# A fitted model's guesses for real and hypothetical materials (not simulated directly)

Formula & Space group & System & Method & Remark & Result \\
\hline
YbAlSe$_3$ & Pnma & - & ML-r²SCAN+U & - & real dielectric function ε$_1$(633 nm) 4.9 \\
Ba2Pd6GaB & R-3m & - & ML-r2SCAN meta-GGA & - & largest principal plasma frequency 3.23 eV \\
CsAsS2 & P21/c & - & ML-r2SCAN meta-GGA & - & estimated E$_g$^dir 2.17 eV \\
K$_2$Li$_{14}$Pb$_3$O$_{14}$ & Immm & - & ML-r2SCAN meta-GGA & - & electron effective mass along the c axis 0.62 m_0 \\
Sm10H17N3O4 & P21 & - & ML-r²SCAN+rVV10 shifted to the HSE06 gap & 4f levels left out & estimated absorption edge offset above E$_g$ 0.218 eV \\
CuZn$_5$ & Cmmm & - & ML-r2SCAN meta-GGA & - & lowest bulk plasmon energy 12.7 eV \\
Rh$_2$NiPd & C2/m & - & ML-r2SCAN meta-GGA & - & resistivity × MFP, worst axis 8.0 ×10⁻¹⁶ Ω m² \\
Ag$_2$CdGeTe$_2$Se$_2$ & Fmm2 & - & ML-HSE06 hybrid DFT & - & estimated direct band gap with SOC 0.35 eV \\
Sr2CuScAs2 & P-6m2, no. 187 & - & ML-r2SCAN meta-GGA & - & stiffness coefficient c$_{11}$ 120 GPa \\
Rb2CdZn3F12 & P21/m & - & ML-r2SCAN meta-GGA & - & Fermi-level DOS including spin-orbit effects 0.262 per eV per atom \\
YAl$_4$P$_2$ & Cmmm & - & ML-r2SCAN meta-GGA & - & bandwidth of hyperbolic dispersion 0.000 eV \\
K10AsBr3Cl4O4 & C2/m, No. 12 & - & ML-r²SCAN+rVV10 shifted to the HSE06 gap & - & Abbe number 41.0 \\
B$_2$AsP(110) surface & P$\bar{4}$m2 & from the bulk band edges & ML-HSE06 hybrid DFT & - & E$_{vac}$ − E$_{CBM}$ 3.79 eV \\
MgAgScTe$_3$ & P2$_1$/m & - & ML-r²SCAN+rVV10 & - & pressure coefficient of the band gap dE_g/dP -46 meV/GPa \\
RbTi6VSe3S12 & P2/m & - & ML-r²SCAN+rVV10 & - & phonon free energy F$_{ph}$(200 K) 21.3 meV/atom \\
C$_{12}$Rb$_{11}$FO & Cc & - & ML-r²SCAN+rVV10 shifted to the HSE06 gap & - & ideal solar cell efficiency for a 0.5 μm thick absorber with direct absorption only 2.8 % \\